Estimated by a model fitted to DFT

| crystal | space group | case | method | result |
|---|---|---|---|---|
| 4H-silicon carbide | - | B_Si–Nᵢ | estimated DFT-HSE06 | binding energy E_b for B_Si⁰ + Nᵢ⁺² -> (B_Si–Nᵢ)⁺² (positive = bound) 2.97 eV |
| ferroelectric orthorhombic hafnia | - | In_Hf–Ta_Hf | surrogate DFT-HSE06 | binding energy E_b for In_Hf⁻¹ + Ta_Hf⁻⁵ -> (In_Hf–Ta_Hf)⁻⁶ (positive = bound) -0.49 eV |
| θ-Al2O3 | C2/m | interstitial F next to interstitial Fe | ML-estimated DFT-HSE06 | binding energy E_b for Fᵢ⁻¹ + Feᵢ⁺¹ -> (Fᵢ–Feᵢ)⁰ (positive = bound) 0.91 eV |